Approximate values: calculated results with some random noise added.

Applied to the Si$_{0.5}$Ge$_{0.5}$/Si(001) heterostructure with an interfacial Ge or Si atom replaced by Bi (1.69×10¹⁴ per cm²) (remark: the alloy is an ordered stand-in), approximate HSE06 hybrid DFT gives the E$_{seg}$ (relative to bulk Si$_{0.5}$Ge$_{0.5}$) as 0.0 eV.
Here the E$_{m}$ in the (0 0 1) plane for vanadium hopping between interstitial positions in tungsten(IV) sulfide (WS$_{2}$) (P6$_{3}$/mmc, #194, bulk 2H, doubly positive, unpaired electrons: 3) (remark: r2SCAN's barrier changed by -0.15 eV from the smaller supercell to the larger, so it may not be converged in the cell's size) is given by approximate r2SCAN meta-GGA as 1.5 eV.
For a strontium–fluorine defect pair ($\mathrm{Sr_{Hf}}$–$\mathrm{F_{O}}$) in ordered Hf$_{0.5}$Zr$_{0.5}$O$_{2}$ (Pc, #7, an ordered alloy), the metastable E$_{c}$ − ε(-/2-) expected from approximate HSE06 hybrid DFT is about 0.37 eV.
Method: approximate r2SCAN meta-GGA; property: CBO (AlN − GaN); structure: the interface of AlN on GaN(0001); value: 1.55 eV.
With exchange and correlation described by approximate HSE06 with spin–orbit coupling, the VBO (InAs − Al$_{0.375}$Ga$_{0.625}$As$_{0.125}$Sb$_{0.875}$) for InAs/Al$_{0.375}$Ga$_{0.625}$As$_{0.125}$Sb$_{0.875}$ on a (001) GaSb substrate is about -0.53 eV.
Within approximate r2SCAN meta-GGA, the migration barrier in all three dimensions for chlorine hopping between interstitial positions in boron monoarsenide (BAs) (F$\bar{4}$3m, #216, zinc-blende, singly negative) comes to 1.7 eV.
With exchange and correlation described by approximate r2SCAN meta-GGA, the E(d = 4.7 Å) − E(nearest pair) for q = -2 (lowest found) for a gallium–boron defect pair ($\mathrm{Ga_{As}}$–$\mathrm{B_{Ga}}$) in zinc blende gallium monoarsenide (F$\bar{4}$3m, #216) (remark: B_Ga–Ga_As(-2) can rearrange into a lower defect; B_Ga–Ga_As can rearrange into a lower defect) is 0.5 eV.
Result for Rh with C in solid solution (550 K), approximate r2SCAN meta-GGA level, free energy of grain boundary segregation: -0.45 eV.
Approximate r2SCAN meta-GGA puts the free energy of grain boundary segregation for Pt with Se in solid solution (750 K) at -0.90 eV.
Question: For R-3m Sr3V2O8(01-12) on R-3m KLaO2(10-14), what is the VBO (Sr$_{3}$V$_{2}$O$_{8}$ − KLaO$_{2}$) in approximate r2SCAN+rVV10 with HSE06 band edges? Answer: about -2.0 eV.
For the Si$_{0.75}$Ge$_{0.25}$/Si(001) heterostructure with an interfacial Ge or Si atom replaced by Se (1.69×10¹⁴ per cm²) (remark: the alloy is an ordered stand-in), the solute segregation energy ΔE$_{seg}$ referenced to a bulk-like site in Si at the approximate r2SCAN meta-GGA level of theory is 0.0 eV.
For single-layer WSe$_{2}$ supported on Hf (10$\bar{1}$0), approximate r2SCAN+rVV10 gives the unrelaxed work of adhesion as about 1.28 J/m2.
With the approximate HSE06 with spin–orbit coupling functional, the VBO (In$_{0.6875}$Ga$_{0.3125}$As$_{0.25}$Sb$_{0.75}$ − InAs$_{0.625}$Sb$_{0.375}$) for In$_{0.6875}$Ga$_{0.3125}$As$_{0.25}$Sb$_{0.75}$/InAs$_{1-x}$Sb$_{x}$ (x = 0.375) on a (001) In$_{0.1875}$Al$_{0.8125}$Sb substrate (remark: a layer has next to no gap) works out to 0.2 eV.
